| compound | symmetry | functional | elastic constant (C44) [GPa] |
|---|---|---|---|
| La4Yb3Cu2Ir4Pd4 | Immm | ML-r2SCAN | 32 |
| tetragonal RhMnBaGe$_{2}$ | I$\bar{4}$m2, no. 119 | ML-r2SCAN | 45 |
| Tl2ZrCl6 | P42/nmc | ML-r2SCAN+rVV10 | 10 |
| cubic InPtY$_{4}$ | F$\bar{4}$3m, no. 216 | ML-r2SCAN | 29 |
| hexagonal Fe$_{3}$Ta$_{2}$P | P6$_{3}$/mmc, no. 194 | ML-r2SCAN | 112 |
| NiAl2SiO6 | P-1 | ML-r2SCAN+U and HSE06 | 118 |
| cubic Zn$_{5}$Ni$_{4}$La$_{2}$ | Fm$\bar{3}$m, no. 225 | ML-r2SCAN | 36 |
| orthorhombic VMg$_{2}$CaBr$_{8}$ | Cmmm, no. 65 | ML-r2SCAN+U | 13 |
| AgRh(VO4)2 | P-1 | ML-r2SCAN | 36 |
| tetragonal Ni$_{2}$Ta$_{5}$ | I4/mmm, no. 139 | ML-r2SCAN | 81 |
| orthorhombic CrYB$_{4}$ | Cmmm, no. 65 | ML-r2SCAN | 207 |
| LaScNi6 | P4/mmm | ML-r2SCAN | 58 |
| triclinic C$_{12}$H$_{12}$MgBr$_{2}$N$_{6}$ | P$\bar{1}$, no. 2 | ML-r2SCAN+rVV10 | 7 |
| tetragonal BaAgTeO$_{6}$ | I4/mmm, no. 139 | ML-r2SCAN | 29 |
| monoclinic Na$_{3}$YbS$_{3}$O$_{12}$ | P2$_{1}$, no. 4 | ML-r2SCAN | 24 |
| cubic NbAg$_{3}$Se$_{4}$ | P$\bar{4}$3m, no. 215 | ML-r2SCAN+rVV10 | 6 |
| tetragonal Yb$_{2}$Sr$_{3}$O$_{5}$Te | P4/mmm, no. 123 | ML-r2SCAN | 34 |
| monoclinic Ir$_{2}$Hf$_{7}$Lu$_{8}$Ba$_{4}$O$_{36}$ | P2$_{1}$/m, no. 11 | ML-r2SCAN | 86 |
| hexagonal Rh$_{2}$PtCo$_{3}$Al$_{8}$Mg$_{4}$ | P$\bar{6}$m2, no. 187 | ML-r2SCAN | 55 |
| trigonal Sn$_{2}$Y$_{3}$Ge | P$\bar{3}$m1, no. 164 | ML-r2SCAN+rVV10 | 33 |
| tetragonal Al$_{6}$IrBa | P4/mmm, no. 123 | ML-r2SCAN | 49 |
| BaAgZn2 | Cmcm | ML-r2SCAN | 13 |
| Nb5Fe3 | P4/mmm | ML-r2SCAN | 50 |
| monoclinic InMg$_{13}$La$_{3}$Sr$_{4}$Ba$_{3}$ | P2/m, no. 10 | ML-r2SCAN | 16 |